In place of calculations or measurements, all entries below give a machine-learned model's estimate of what the named method would yield. Some random noise has been added.

Surrogate r2SCAN predicts the best-site segregation energy (interface minus semiconductor interior) for an interstitial H atom in the interfacial region of CuSe2 (relaxed from COD 4105298)/Ge(111) (remark: an idealized interface) to be -0.4 eV.
Density functional theory with surrogate HSE06 puts the trapping energy (energy released when the neutral cluster binds one more neutral interstitial) for a monovacancy with two As substituted in its first shell in germanium after capturing an extra W atom between lattice sites at 3.07 eV.
What does surrogate HSE06 give for the defect-pair binding energy (all species neutral, positive for attraction) of a single Cu interstitial paired with substitutional As on the Ga site at nearest-neighbour distance in GaSb? 0.27 eV.
Here the relaxed work of adhesion for an overlayer of Au(001) on CrB-type VB(111) with H at 3.8 atoms per nm² at the buried interface (remark: not checked against measurements) is given by surrogate r2SCAN as 1.97 J/m².
For the Ru_Ge substitutional defect and one Fe atom in place of a host Ge atom side by side in germanium, we find the surrogate HSE06 pair stabilization energy (energy saved by combining two neutral defects into a neutral complex) to be 0.87 eV.
Note that the surrogate r2SCAN dopant segregation energy (positive if the dopant prefers the semiconductor interior to every interface site) for the Nb interstitial at the plane of contact between amorphous Zr0.8Sc0.2O1.9 and Ge(001) (remark: an idealized interface; a learned potential made the glass) is -4.1 eV.
When a layer of Ni(111) on a substrate of corundum-type Al2O3(11-20) with H at 8.4 atoms per nm² sandwiched between them (remark: this method failed a lab check: a work of adhesion's change between two substrates) is treated with surrogate r2SCAN+rVV10, the impurity-modified work of separation is 1.1 J/m².
The short answer is that the surrogate HSE06 pair binding strength (energy by which the neutral pair lies below its separate neutral constituents) for the first-neighbour pair formed by Ba on the La sublattice and one Co atom in an interstitial position in hexagonal La2O3 is 4.1 eV.
Entry for NiGe on SiGe(110) with an extra Fe atom between lattice sites at the interface (remark: an idealized interface): surrogate r2SCAN interfacial segregation energy (energy at the preferred interface site, taking the semiconductor interior as zero) = -2.69 eV.
